ClFPb(101) (space group Pnma); ML-r2SCAN; ionization potential (IP) 7.14 eV
L21 Fe2SiTi, point defect Sb(Si); ML-r2SCAN with HSE06 band edges (remark: further charges may be stable); E(+1/0) - E_VBM 1.86 eV
Al2AsP(11-20) (space group R3m), from the bulk band edges; ML-HSE06; ionization potential (IP) 5.90 eV
amorphous Zn65Si21Mg14 oxide; ML-r2SCAN (remark: a learned potential made the glass); static dielectric constant 10.0